Approximate values from a learned model for real and hypothetical materials (not first-principles results).

According to ML-r2SCAN+rVV10 with HSE06 band edges, a Fm-3m Pt(100)/R-3m Ba3As2O8(01-12) Schottky contact (remark: this method failed a lab check) has a p-type Schottky barrier of 3.4 eV.

At the ML-r2SCAN+rVV10 with HSE06 band edges level, a Fd-3m ZrMo2(100)/F-43m ZnS(100) Schottky contact, lattice match 2 (remark: this method failed a lab check) shows a p-type Schottky barrier of 1.9 eV.

According to ML-r2SCAN+rVV10 with HSE06 band edges, Pnma Pt2Ge3(100) on P3m1 CuScS2(11-20) (remark: this method failed a lab check) has a p-type Schottky barrier of 0.9 eV.

At the ML-r2SCAN+rVV10 with HSE06 band edges level, Im-3m Ta(110) on P-1 In4Sn3O12(100) (remark: this method failed a lab check) shows a p-type Schottky barrier of 3.5 eV.

At the ML-r2SCAN+rVV10 with HSE06 band edges level, an Im-3m Mo(100)/R-3m Sb2Te3(0001) Schottky contact (remark: this method failed a lab check) shows a p-type Schottky barrier of 0.3 eV.

According to ML-r2SCAN+rVV10 with HSE06 band edges, a P63/mmc Tm(0001)/I4/mmm Ba2PbO4(110) Schottky contact, lattice match 3 (remark: this method failed a lab check; 4f levels left out) has a p-type Schottky barrier of 2.6 eV.

At the ML-r2SCAN+rVV10 with HSE06 band edges level, Fm-3m Ir2P(100) on Fm-3m PbSe(100) (remark: this method failed a lab check) shows a p-type Schottky barrier of 0.3 eV.

According to ML-r2SCAN+rVV10 with HSE06 band edges, a C2/c Cu6Sn5(100)/Fm-3m SrSe(100) Schottky contact (remark: this method failed a lab check) has a p-type Schottky barrier of 1.8 eV.

At the ML-r2SCAN+rVV10 with HSE06 band edges level, a Pm-3m YZn(110)/Pm-3m Rb3AuO(100) Schottky contact (remark: this method failed a lab check) shows a p-type Schottky barrier of 1.2 eV.

At the ML-r2SCAN+rVV10 with HSE06 band edges level, a P63/mmc Ti2AlN(0001)/Pnma Sr2Ge(001) Schottky contact (remark: this method failed a lab check) shows a p-type Schottky barrier of 0.4 eV.

At the ML-r2SCAN+rVV10 with HSE06 band edges level, a Pm-3m VRh3(100)/I-4 BAsO4(100) Schottky contact (remark: this method failed a lab check) shows a p-type Schottky barrier of 4.9 eV.

According to ML-r2SCAN+rVV10 with HSE06 band edges, a Pm-3n V3Sn(110)/Fd-3m C(110) Schottky contact (remark: this method failed a lab check) has a p-type Schottky barrier of 1.2 eV.

According to ML-r2SCAN+rVV10 with HSE06 band edges, a Fm-3m TiN(100)/Pnnm InS(100) Schottky contact, lattice match 2 (remark: this method failed a lab check) has a p-type Schottky barrier of 1.9 eV.

At the ML-r2SCAN+rVV10 with HSE06 band edges level, Fm-3m Pt(110) on I-42d AgGaSe2(101) (remark: this method failed a lab check) shows a p-type Schottky barrier of 0.8 eV.

At the ML-r2SCAN+rVV10 with HSE06 band edges level, a P6/mmm NdGa2(10-12)/R-3m BaGeF6(01-12) Schottky contact (remark: this method failed a lab check; 4f levels left out) shows a p-type Schottky barrier of 7.4 eV.

According to ML-r2SCAN+rVV10 with HSE06 band edges, a Pm-3m ThRh3(110)/F-43m CuBr(100) Schottky contact (remark: this method failed a lab check) has a p-type Schottky barrier of 0.9 eV.